Rough figures, taken from calculations and perturbed at random.

This section concerns O on C's site next to Ti on Si's site in 4H-SiC (P63mc), whose (+1/0) thermodynamic transition level above the valence band edge in approximate DFT-r2SCAN is about 1.8 eV.
For V$_\text{Si}$-V$_\text{O}$ in hafnon (hafnium silicate) (remark: v_O–v_Si can rearrange into a lower defect; v_Si(0) can rearrange into a lower defect; v_Si can rearrange into a lower defect), approximate DFT-HSE06 gives the E$_{bind}$ (isolated defects minus complex) for neutral defects as about 6.40 eV.
The highest saddle-point energy for solute jumps obtained with approximate DFT-r2SCAN for Zr migration by the vacancy mechanism in GaAs (F-43m, zinc-blende, on Ga's site, paired with a vacancy of Ga, charge -2) is about 0.63 eV.
The approximate DFT-HSE06 prediction for the E$_{bind}$ (isolated defects minus complex) for neutral defects of O on C's site next to interstitial F in 4H-SiC (P63mc) is about 4.7 eV.
Here the impurity segregation energy (interface minus bulk Si$_{0.25}$Ge$_{0.75}$) for Cu in an interfacial interstitial site of the Ge-on-Si$_{0.25}$Ge$_{0.75}$(001) heterostructure (1.59×10¹⁴ per cm²) (remark: another sort of site lies lower; the alloy is an ordered stand-in) is given by approximate DFT-HSE06 as 0.03 eV.
Result for β-Al0.25Ga1.75O3/β-Al1.5Ga0.5O3 on β-Al1.5Ga0.5O3(010), approximate dielectric-dependent hybrid with spin–orbit coupling level, barrier height for electrons going from β-Al$_{0.25}$Ga$_{1.75}$O$_{3}$ to β-Al$_{1.5}$Ga$_{0.5}$O$_{3}$: 1.38 eV.
The entry for vacancy-assisted diffusion of substitutional Zn on Cd sites in zinc-blende cadmium telluride (F$\bar{4}$3m, q = -2) records the approximate DFT-r2SCAN three-dimensional migration energy as 1.40 eV.
Modelling H$_\text{i}$-Ge$_\text{Al}$ in wurtzite aluminum nitride (P6$_{3}$mc) with approximate DFT-r2SCAN, one finds that the E$_{bind}$ (isolated defects minus complex) for Ge$_\text{Al}$′ + H$_\text{i}$′ → (Ge$_\text{Al}$–H$_\text{i}$)′′ is about 0.27 eV.
The value we adopt for the approximate r2SCAN+rVV10 with HSE06 band edges barrier height for electrons going from InSe to ZrS$_{3}$ of monolayer zirconium trisulfide stacked on monolayer indium monoselenide is about -0.65 eV.
